{"formula": "TaV2Te3", "sg": "Pc", "xc": "ML-DFT (r2SCAN)", "minimum unscreened plasma energy over polarizations [eV]": 0.57}
{"formula": "Fr5Cu3I2F6", "sg": "Cmcm", "xc": "ML-hybrid DFT (HSE06)", "estimated E_g^dir (with SOC) [eV]": 3.11}
{"formula": "orthorhombic Ac2MgTiN4", "sg": "Pnma", "xc": "ML-r2SCAN+rVV10", "atomization energy per atom [eV atom⁻¹]": 5.75}
{"formula": "triclinic Al2Si4F10(F2)", "sg": "P-1", "xc": "ML-r2SCAN+rVV10 and r2SCAN", "intensity of the strongest infrared line [km/mol]": 1037}